Calculated results with some random noise added

| compound | symmetry | system | functional | remark | result |
|---|---|---|---|---|---|
| 2H-AlN | - | O–Mg defect pair (ON–MgAl) | approximate hybrid DFT (HSE06) | - | association energy (positive if bound) for Fermi level in the middle of the gap 1.13 eV |
| alpha-GaN | - | In–C defect pair (InGa–CN) | approximate hybrid DFT (HSE06) | - | association energy (positive if bound) for C_N^{0} + In_Ga^{0} -> (C_N-In_Ga)^{0} 0 eV |
| 3C-SiC | - | B–Al defect pair (BC–AlSi) | approximate hybrid DFT (HSE06) | - | (0/−) acceptor level above the valence band 0.5 eV |
| monoclinic HfZrO4 | #7 | W–Ga defect pair (WHf–GaHf), alloy with ordered site occupancy | approximate hybrid DFT (HSE06) | a level of Ga_Hf–W_Hf may be missing | (−/2−) double acceptor level below the conduction band 0.9 eV |
| β-Si3N4 | #176 | O–C defect pair (O_i–C_Si) | approximate hybrid DFT (HSE06) | C_Si–O_i(-4) can rearrange into a lower defect; some electrons of C_Si–O_i(-4) may be the host's own; C_Si–O_i(-4) may not be converged; some electrons of C_Si–O_i(-6) may be the host's own; C_Si–O_i(-6) may not be converged; C_Si–O_i can rearrange into a lower defect | (4−/6−) transition level above the valence band 6.04 eV |
| alpha-quartz SiO2 | P3221 | Al on Si's site next to Zr on Si's site | approximate hybrid DFT (HSE06) | the host may rearrange around Al_Si–Zr_Si(+1) | association energy (positive if bound) for Al_Si^{+} + Zr_Si^{0} -> (Al_Si-Zr_Si)^{+} 0.39 eV |
| fcc Ag | #225 | interstitial O (O_i) diffusion | approximate DFT (r2SCAN) | - | energy barrier for three-dimensional migration 0.76 eV |
| monoclinic HfO2 | P21/c | Ca on Hf's site next to Sr on Hf's site | approximate hybrid DFT (HSE06) | - | association energy (positive if bound) for Ca_Hf^{2-} + Sr_Hf^{2-} -> (Ca_Hf-Sr_Hf)^{4-} -0.49 eV |
| cubic ZnSe | - | N–Li defect pair (NSe–LiZn) | approximate hybrid DFT (HSE06) | - | association energy (positive if bound) for Li_Zn^{-} + N_Se^{-} + h⁺ -> (Li_Zn-N_Se)^{-} 0.2 eV |
| β-Ga2O3 | - | vacancy–Be defect pair (VGa–BeGa) | approximate hybrid DFT (HSE06) | Be_Ga–v_Ga(+1) can rearrange into a lower defect; a lower state of Be_Ga–v_Ga(+1) may be missing; Be_Ga–v_Ga(0) can rearrange into a lower defect; Be_Ga–v_Ga can rearrange into a lower defect | (+/0) donor level above the valence band 1.38 eV |
| hafnon (HfSiO4) | - | N–Al defect pair (NO–AlSi) | approximate hybrid DFT (HSE06) | - | association energy (positive if bound) for Al_Si^{-} + N_O^{-} -> (Al_Si-N_O)^{2-} -0.86 eV |
| wurtzite BeO | #186 | vacancy–Li defect pair (VO–LiBe) | approximate hybrid DFT (HSE06) | some electrons of Li_Be–v_O(-4) may be the host's own; Li_Be–v_O(-4) has rearranged away from the named sites; Li_Be–v_O(-4) may not be converged; v_O(-3) has rearranged away from the named sites | association energy (positive if bound) for Li_Be^{-} + V_O^{3-} -> (Li_Be-V_O)^{4-} -1.25 eV |